PtTe–SnSe2 monolayer interface; ML-r2SCAN+rVV10 with HSE06 band edges (remark: this method failed a lab check); E_c − E_F at the interface: 0.17 eV
Ta(100)–SnO monolayer interface; ML-r2SCAN+rVV10 with HSE06 band edges (remark: this method failed a lab check); E_c − E_F at the interface: 1.91 eV
monolayer PbI2 on Pd(111); ML-r2SCAN+rVV10 with HSE06 band edges (remark: this method failed a lab check); E_c − E_F at the interface: 0.66 eV
Au(111)–MoSSe monolayer (Se side down) interface; ML-r2SCAN+rVV10 with HSE06 band edges (remark: this method failed a lab check); E_c − E_F at the interface: 0.92 eV
Ca2N–BiOI monolayer interface; ML-r2SCAN+rVV10 with HSE06 band edges (remark: this method failed a lab check); E_c − E_F at the interface: -0.73 eV
monolayer Bi2Te3 on Sn(100); ML-r2SCAN+rVV10 with HSE06 band edges (remark: this method failed a lab check); E_c − E_F at the interface: -0.65 eV
Sb(01-12)–MoSi2N4 monolayer interface; ML-r2SCAN+rVV10 with HSE06 band edges (remark: this method failed a lab check); E_c − E_F at the interface: 0.47 eV
TaN(100)–SnO monolayer interface; ML-r2SCAN+rVV10 with HSE06 band edges (remark: this method failed a lab check); E_c − E_F at the interface: 1.52 eV
Hf(0001)–PtTe2 monolayer interface; ML-r2SCAN+rVV10 with HSE06 band edges (remark: this method failed a lab check); E_c − E_F at the interface: 1.01 eV
Ir(111)–HfSe2 monolayer interface; ML-r2SCAN+rVV10 with HSE06 band edges (remark: this method failed a lab check); E_c − E_F at the interface: 0.43 eV
Sc(0001)–PtS2 monolayer interface; ML-r2SCAN+rVV10 with HSE06 band edges (remark: this method failed a lab check); E_c − E_F at the interface: 1.75 eV
Re(10-10)–ZrS3 monolayer interface; ML-r2SCAN+rVV10 with HSE06 band edges (remark: this method failed a lab check); E_c − E_F at the interface: 0.12 eV
monolayer WSSe (S side down) on Ti2CCl2; ML-r2SCAN+rVV10 with HSE06 band edges (remark: this method failed a lab check); E_c − E_F at the interface: 0.72 eV
VS2–MoSSe monolayer (S side down) interface; ML-r2SCAN+rVV10 with HSE06 band edges (remark: this method failed a lab check); E_c − E_F at the interface: 1.11 eV
HfTe2–SnO monolayer interface; ML-r2SCAN+rVV10 with HSE06 band edges (remark: this method failed a lab check); E_c − E_F at the interface: 2.63 eV
monolayer Bi2Te3 on Tl(10-10); ML-r2SCAN+rVV10 with HSE06 band edges (remark: this method failed a lab check); E_c − E_F at the interface: -0.81 eV